Estimates, from a fitted model

# ML-estimated volume per atom [Å³]; ML-estimated polycrystalline Young's modulus [GPa]; ML-estimated formation enthalpy [eV/atom]; ML-estimated bulk modulus [GPa]; ML-estimated highest optical phonon frequency [cm⁻¹]
Cs4Y8TiCoC8Cl3: 22.6, 72, -0.9, 54, 860
FeAs2S4O8F12 (P21/c, #14): 15.08, 20.1, -1.8, 14, 1200
GaH10Cl5N2O: 13.05, 20.0, -0.9, 16, 2800
RbGa2 (Pnna): 28.7, 38.9, -0.20, 29, 230
YbNa3S3O12: 12.85, 65, -2.2, 47, 1200
Rb2MoCl6: 27.5, 18.8, -1.7, 15, 350
Zn10B8NiIr18: 12.29, 238, -0.31, 260, 580
ErAlPd2: 17.63, 104, -0.9, 120, 250
LiAu2Sn (Fm-3m, #225): 17.68, 55, -0.39, 90, 260
LiH5RhC3ClO2: 11.62, 23.4, -0.65, 17, 3300
BaIn4Ag2SnSe10: 27.5, 43.4, -0.72, 36, 240
Fe3W3O: 12.50, 295, -0.31, 290, 480
NbRh2: 14.88, 302, -0.43, 260, 270
KZr2AgF11: 15.50, 37.6, -3.3, 26, 690
HfSbPd: 18.91, 102, -0.77, 130, 200
TmZn9Si2Ru4: 14.83, 176, -0.38, 140, 390
Ba2CuI2BrO2F2: 24.6, 33.4, -2.2, 32, 780
TbGe2Te4: 29.3, 49.4, -0.64, 38, 200
GaNi12B6: 9.33, 236, -0.30, 220, 620
Rb2AgPSe4: 30.8, 20.7, -0.73, 19, 460
InF: 20.0, 32.4, -1.8, 24, 270
La12NiSb11: 32.6, 79, -1.3, 61, 160
Hg0.8Zn0.2C4S4H12P2O4: 12.66, 15.3, -0.49, 11, 3100
CrGeSe3: 22.2, 54, -0.54, 41, 350
SrGdF5: 13.89, 94, -4.3, 79, 460
ErSCl7: 28.4, 15.9, -1.3, 12, 480
SiBa3F10: 16.02, 57, -4.0, 51, 690
KScAs2O7: 14.87, 84, -2.2, 56, 990
RbRu2P3O12 (R-3c, #167): 13.31, 95, -2.1, 56, 1200
GdTiBi: 25.1, 81, -0.68, 62, 200
VH11C6S3Cl2: 12.20, 16.2, -0.21, 13, 3100
NaSn3P3: 25.2, 47.6, -0.27, 34, 350